A fitted model's guesses for known or invented materials (not first-principles results)

crystal, space group, system, method, remark, result
TiScSbO₆(11-20) surface, "P-31c, #163", from the bulk band edges, ML-r2SCAN, -, ionization energy 7.75 eV
ZnTbH₂, "Cmcm, #63", -, ML-r2SCAN, 4f levels left out, estimated VBM–CBM gap 0.00 eV
YSc2Rh, Immm, "neutral Y vacancy, Y-rich", ML-r2SCAN, -, formation energy 2.04 eV
Be₄TeO₃, "R-3m, #166", -, ML-r2SCAN+rVV10, -, estimated VBM–CBM gap 0.97 eV